Estimates, from a fitted model

# ML-estimated average volume per atom [Å³]; ML-estimated Debye temperature [K]; ML-estimated bulk modulus [GPa]; ML-estimated total thermal conductivity [W/(m K)]
Ca<sub>2</sub>O<sub>6</sub>PrTa 13.64 444 140 2.0
CrO<sub>2</sub>Zn 11.05 470 140 6.0
La5Si3N9 (space group Cmce) 14.36 435 130 4.1
DyNaNiO<sub>6</sub>Te 11.69 448 140 2.4
Sm3Ta5Zn4O21 12.43 392 140 1.5
NiS<sub>4</sub>Ti<sub>2</sub> 16.38 416 90 2.2
SbF5 (space group C2/c) 14.86 238 15 2.5
AuLaOSe 19.89 204 71 1.7